Estimated by a model fitted to DFT

{"formula": "α-Al2O3", "sg": "R-3c", "case": "C-Cu pair (C_{i}–Cu_{i})", "xc": "ML-estimated HSE06", "remark": "shallow levels aren't counted", "(3-/-) defect level above the top of the valence band [eV]": 7.83}
{"formula": "2H-MoS2", "case": "Ge-K pair (GeMo–KMo)", "xc": "ML-predicted HSE06", "remark": "shallow levels aren't counted", "(3-/2-) defect level above the top of the valence band [eV]": 1.21}
{"formula": "h-BN", "case": "Ca-Si pair (CaB–SiB)", "xc": "ML-HSE06", "remark": "shallow levels aren't counted", "(-/0) defect level above the top of the valence band [eV]": 4.17}
{"formula": "4H-SiC", "sg": "P6_3mc", "case": "Ti-Cr pair (Ti_{Si}–Cr_{i})", "xc": "surrogate HSE06", "remark": "shallow levels aren't counted", "(0/+) defect level above the top of the valence band [eV]": 2.04}
{"formula": "3C-GaP", "case": "S-vacancy pair (SP–VP)", "xc": "surrogate HSE06", "remark": "shallow levels aren't counted", "(0/2+) defect level above the top of the valence band [eV]": 0.78}
{"formula": "α-quartz SiO2", "sg": "P3_221", "case": "As-O pair (AsO–OSi)", "xc": "ML-estimated HSE06", "remark": "shallow levels aren't counted", "(-/0) defect level above the top of the valence band [eV]": 4.2}
{"formula": "wurtzite AlN", "sg": "P63mc", "case": "As on N's site next to C on N's site", "xc": "ML-estimated HSE06", "remark": "shallow levels aren't counted", "(2+/3+) defect level above the top of the valence band [eV]": 0.58}
{"formula": "baddeleyite-type HfO2", "case": "N-Sc pair (NO–ScHf)", "xc": "ML-estimated HSE06", "remark": "shallow levels aren't counted", "(+/2+) defect level above the top of the valence band [eV]": 1.68}
{"formula": "rutile TiO2", "sg": "P4_2/mnm", "case": "Be-F pair (BeTi–FO)", "xc": "ML-HSE06", "remark": "shallow levels aren't counted", "(-/+) defect level above the top of the valence band [eV]": 0.66}
{"formula": "hexagonal La2O3", "sg": "P-3m1", "case": "W on La's site next to interstitial O", "xc": "estimated HSE06", "remark": "shallow levels aren't counted", "(3-/2-) defect level above the top of the valence band [eV]": 4.75}
{"formula": "Si2N2O", "sg": "Cmc21", "case": "Hf on Si's site next to Li on Si's site", "xc": "estimated HSE06", "remark": "shallow levels aren't counted", "(0/+) defect level above the top of the valence band [eV]": 0.67}
{"formula": "rhombohedral LaAlO3", "case": "Na-W pair (NaLa–WLa)", "xc": "ML-estimated HSE06", "remark": "shallow levels aren't counted", "(4-/3-) defect level above the top of the valence band [eV]": 5.31}